Output of a DFT surrogate for possibly hypothetical materials (not first-principles results):

Q: What does ML-BEEF-vdW, on RPBE's structures give for the Hf₄Cu₇NiGeAs₃(100) surface (Pm, #6)?
A: The E_ads of OOH (BEEF-vdW) is 2.19 eV.

Task: estimate the ML-r2SCAN result for a neutral missing N atom (v_N) in titanium hafnium nitride TiHf₂N₃ (P6₃mc, #186) (N-rich).
Answer: formation energy 3.34 eV

Task: estimate the ML-r2SCAN result for carbon in nickel at 400 K.
Answer: grain-boundary segregation free energy ΔG_seg -0.82 eV

Task: estimate the ML-r2SCAN result for Al₂ZnP₂O (C2/m, #12).
Answer: E_f -1.17 eV atom⁻¹

Task: estimate the ML-HSE06 result for the magnesium zirconium oxide Mg₃ZrO₅ (P4₂/mmc, #131).
Answer: predicted bandgap energy 3.84 eV

Task: estimate the ML-RPBE result for the (010) facet of titanium copper boride TiCuB₃ (Cmcm, #63).
Answer: hydrogen adsorption energy calculated with the RPBE functional -0.27 eV

Q: What does ML-r2SCAN give for amorphous Ti₀.₄₃Nb₀.₃₁Ta₀.₂₆O₂.₂₈₅ (remark: a learned potential made the glass)?
A: The static dielectric constant is 24.9.

Task: estimate the ML-r2SCAN+rVV10 with HSE06 band edges result for Ba₃Nb₂O₈(011̄5) [R3̄m] covered by TiSi₂(010) [Fddd], coincidence cell 4 (remark: this method failed a lab check).
Answer: Schottky barrier height for electrons 1.63 eV